Estimates for ideal, clean interfaces

With ML-predicted r²SCAN+rVV10, we obtain for P42/nmc ZrO2(100) on Cmc21 Y3GaO6(110) a work of separation W$_{sep}$ of 1.99 J/m^2.
With ML-predicted r²SCAN+rVV10, we obtain for Cmcm YSi(111) on P4/mmm Ba2Nb5O9(001) a work of separation W$_{sep}$ of 1.24 J/m^2.
With ML-predicted r²SCAN+rVV10, we obtain for monoclinic NbSb$_2$(001) grown on wurtzite-derived Zn$_2$PN$_3$(100) (remark: this method failed a lab check: work of separation) a work of separation W$_{sep}$ of 1.76 J/m^2.
With ML-predicted r²SCAN+rVV10, we obtain for tetragonal SrNb$_4$O$_6$(001) grown on cubic ZrRu(100) a work of separation W$_{sep}$ of 2.3 J/m^2.
With ML-predicted r²SCAN+rVV10, we obtain for B1 ErAs(100) grown on hexagonal Zr$_3$Al$_3$C$_5$(0001) a work of separation W$_{sep}$ of 1.72 J/m^2.
With ML-predicted r²SCAN+rVV10, we obtain for A15 Nb$_3$Te(110) grown on cubic LuMg(110) a work of separation W$_{sep}$ of 3.27 J/m^2.
Calculations on Fm-3m Rb2PbCl6(110) on R-3m LaSb5O12(10-14) with ML-predicted r²SCAN+rVV10 yield a work of separation W$_{sep}$ of 0.37 J/m^2.
With ML-predicted r²SCAN+rVV10, we obtain for Ba(110) on top of In$_2$O$_3$(11$\bar{2}$0) (corundum structure) (remark: this method failed a lab check: a work of adhesion's change between two substrates) a work of separation W$_{sep}$ of 2.31 J/m^2.
Calculations on tetragonal MoO$_2$(001) grown on orthorhombic Ca$_2$Sn(100) with ML-predicted r²SCAN+rVV10 (remark: this method failed a lab check: work of separation) yield a work of separation W$_{sep}$ of 1.77 J/m^2.
With ML-predicted r²SCAN+rVV10, we obtain for cubic LaNi$_2$(100) grown on tetragonal Pd$_4$Se(001) a work of separation W$_{sep}$ of 4.17 J/m^2.
Calculations on cubic RhSi(110) grown on cubic Co$_2$MnSi(110) with ML-predicted r²SCAN+rVV10 yield a work of separation W$_{sep}$ of 3.51 J/m^2.
Calculations on tetragonal Pt$_3$Ge(101) grown on tetragonal CoPt(001) with ML-predicted r²SCAN+rVV10 yield a work of separation W$_{sep}$ of 3.98 J/m^2.
Calculations on tetragonal Zr$_3$Te(100) grown on ReO3-type ScF$_3$(100) with ML-predicted r²SCAN+rVV10 (remark: this method failed a lab check: work of separation) yield a work of separation W$_{sep}$ of 1.02 J/m^2.
With ML-predicted r²SCAN+rVV10, we obtain for cubic MgSe(100) grown on tetragonal AlGaAs$_2$(001) [zincblende (100)] a work of separation W$_{sep}$ of 0.89 J/m^2.
With ML-predicted r²SCAN+rVV10, we obtain for I41/amd Mo2N(100) on P-3m1 Ti2O(01-11) a work of separation W$_{sep}$ of 3.7 J/m^2.
Calculations on Pm-3m ZrRh3(110) on Cmcm TaB(010) with ML-predicted r²SCAN+rVV10 yield a work of separation W$_{sep}$ of 5.59 J/m^2.
With ML-predicted r²SCAN+rVV10, we obtain for hexagonal CdSe(0001)A grown on rhombohedral Sb$_2$Te$_3$(0001) a work of separation W$_{sep}$ of 0.26 J/m^2.
With ML-predicted r²SCAN+rVV10, we obtain for tetragonal AgGaS$_2$(101) grown on cubic Ba$_2$MgWO$_6$(100) a work of separation W$_{sep}$ of 1.1 J/m^2.
Calculations on orthorhombic TiSi(001) grown on γ-Ni(110) with ML-predicted r²SCAN+rVV10 yield a work of separation W$_{sep}$ of 4.11 J/m^2.
Calculations on cubic CsPbBr$_3$(110) grown on cubic ZnSe(100) with ML-predicted r²SCAN+rVV10 yield a work of separation W$_{sep}$ of 0.27 J/m^2.
Calculations on Fm-3m Cu(100) on Cmcm TlI(001) with ML-predicted r²SCAN+rVV10 (remark: this method failed a lab check: work of separation) yield a work of separation W$_{sep}$ of 0.91 J/m^2.
With ML-predicted r²SCAN+rVV10, we obtain for Fm-3m La(111) on Fd-3m Si(100) (remark: this method failed a lab check: work of separation) a work of separation W$_{sep}$ of 2.98 J/m^2.
Calculations on hexagonal MnSb(10$\bar{1}$0) grown on orthorhombic ScAlN$_2$(110) [wurtzite (10-10)] with ML-predicted r²SCAN+rVV10 (remark: this method failed a lab check: work of separation) yield a work of separation W$_{sep}$ of 1.17 J/m^2.
Calculations on Pd(001) on top of Ru-ended RuSi(111) (caesium chloride type) with ML-predicted r²SCAN+rVV10 (remark: this method has passed no lab check, and failed one on pairs that react) yield a work of separation W$_{sep}$ of 3.62 J/m^2.
Calculations on NiAs-type RhTe(10$\bar{1}$0) grown on cubic HfN(100) with ML-predicted r²SCAN+rVV10 yield a work of separation W$_{sep}$ of 1.55 J/m^2.
Calculations on Pm-3m HfRu(110) on Pna21 ZnCl2(010) with ML-predicted r²SCAN+rVV10 (remark: this method failed a lab check: work of separation) yield a work of separation W$_{sep}$ of 1.63 J/m^2.
Calculations on L12 TmIn$_3$(100) grown on orthorhombic Cd$_2$GeAs$_4$(001) with ML-predicted r²SCAN+rVV10 (remark: this method failed a lab check: work of separation) yield a work of separation W$_{sep}$ of 1.28 J/m^2.
Calculations on B2 ThTe(111) grown on cubic Laves phase PrMg$_2$(111) with ML-predicted r²SCAN+rVV10 yield a work of separation W$_{sep}$ of 1.73 J/m^2.
With ML-predicted r²SCAN+rVV10, we obtain for trigonal Co$_2$AlSi$_2$(01$\bar{1}$1) grown on α-Ga(001) a work of separation W$_{sep}$ of 1.86 J/m^2.
With ML-predicted r²SCAN+rVV10, we obtain for Sr(001) on top of Al$_2$O$_3$(0001) (corundum structure) (remark: this method failed a lab check: a work of adhesion's change between two substrates) a work of separation W$_{sep}$ of 1.66 J/m^2.
Calculations on Sr(001) on top of C(001) (diamond structure) with ML-predicted r²SCAN+rVV10 (remark: this method failed its lab check) yield a work of separation W$_{sep}$ of 1.79 J/m^2.
Calculations on cubic MgTe$_2$(110) grown on orthorhombic RbO(001) with ML-predicted r²SCAN+rVV10 yield a work of separation W$_{sep}$ of 0.4 J/m^2.